1. Ti₂TaN₃ (Immm, no. 71), (1 3 0) slab: ML-r2SCAN work function 2.79 eV
2. Sc₅IrBi₂ (Pnma, no. 62), (0 1 1) slab: ML-r2SCAN work function 3.41 eV
3. YZn₁₁ (Pm3̄m, no. 221), (2 1 0) slab: ML-r2SCAN work function 4.15 eV
4. Fe13Be2 (C2/m), (010) surface: ML-PBEsol work function 4.88 eV